Machine-learning estimates, not calculations

Task: estimate the ML-predicted HSE06 hybrid DFT result for Si diffusing interstitially in zincblende BAs (charge state +4).
Answer: migration barrier 2.59 eV

Task: estimate the ML-predicted r2SCAN meta-GGA result for Ge migration by the interstitial mechanism in SnO [P4/nmm] (tetragonal, charge +2).
Answer: migration barrier 0.96 eV

Task: estimate the ML-predicted r2SCAN meta-GGA result for Ti-vacancy-assisted migration of Ti-site C in hcp Ti.
Answer: migration barrier 1.56 eV

Q: What does ML-predicted r2SCAN meta-GGA give for B diffusing interstitially in bixbyite In2O3 (charge state +1)?
A: The migration barrier is 1.63 eV.

Task: estimate the ML-predicted r2SCAN meta-GGA result for Na diffusing interstitially in MgO (charge state +1).
Answer: migration barrier 1.07 eV

Q: What does ML-estimated r2SCAN meta-GGA give for Si-vacancy-assisted migration of Si-site Ni in fluorite-type CoSi2?
A: The migration barrier is 1.71 eV.

Task: estimate the ML-r2SCAN meta-GGA result for O-vacancy-assisted migration of O-site N in polar orthorhombic HfO2 (charge state +1).
Answer: migration barrier 1.32 eV

Task: estimate the estimated r2SCAN meta-GGA result for Ti diffusing interstitially in 4H-SiC (charge state +1).
Answer: migration barrier 2.89 eV

Q: What does ML-predicted HSE06 hybrid DFT give for Te-vacancy-assisted migration of Te-site N in CdTe (charge state +1)?
A: The migration barrier is 1.51 eV.

Task: estimate the surrogate r2SCAN meta-GGA result for Pd migration by the interstitial mechanism in CaF2 [Fm-3m] (fluorite-type, charge +2).
Answer: migration barrier 2.09 eV

Q: What does estimated HSE06 hybrid DFT give for Cr diffusing interstitially in GaAs (charge state 0)?
A: The migration barrier is 0.59 eV.

Task: estimate the surrogate r2SCAN meta-GGA result for Te diffusing interstitially in hexagonal La2O3 (charge state 0).
Answer: migration barrier 0.71 eV

Q: What does ML-estimated r2SCAN meta-GGA give for Se diffusing interstitially in β-Ga2O3 (charge state +2)?
A: The migration barrier is 0.66 eV.

Task: estimate the ML-r2SCAN meta-GGA result for Mo diffusing interstitially in cuprite Cu2O (charge state +3).
Answer: migration barrier 1.26 eV

Task: estimate the ML-HSE06 hybrid DFT result for B diffusing interstitially in GaSb (charge state -1).
Answer: migration barrier 0.73 eV

Q: What does ML-estimated HSE06 hybrid DFT give for Zr diffusing interstitially in α-quartz SiO2 (charge state +1)?
A: The migration barrier is 0.57 eV.